Q: What does ML-HSE06 + SOC give for GaN/In0.1875Al0.625Ga0.1875N on GaN(0001) (remark: this method failed a lab check)?
A: The conduction-band offset (In0.1875Al0.625Ga0.1875N minus GaN) is 0.15 eV.

Q: What does ML-HSE06 + SOC give for the GaAs1−xSbx (x = 0.4375)/Si1−xGex (x = 0.8125) heterojunction on a (001) Si0.5625Ge0.4375 substrate (remark: this method failed a lab check)?
A: The conduction-band offset (Si0.1875Ge0.8125 minus GaAs0.5625Sb0.4375) is -0.07 eV.

Task: estimate the ML-HSE06 + SOC result for the InxGa1−xSb (x = 0.375)/In0.375Al0.625As0.75Sb0.25 heterojunction on a (001) GaAs substrate (remark: this method failed a lab check).
Answer: conduction-band offset (In0.375Al0.625As0.75Sb0.25 minus In0.375Ga0.625Sb) 0.23 eV

Q: What does ML-HSE06 + SOC give for the Al0.0625Ga0.9375As0.5Sb0.5/Al0.1875Ga0.8125As0.9375Sb0.0625 heterojunction on a (110) InP substrate (remark: this method failed a lab check)?
A: The conduction-band offset (Al0.1875Ga0.8125As0.9375Sb0.0625 minus Al0.0625Ga0.9375As0.5Sb0.5) is -0.33 eV.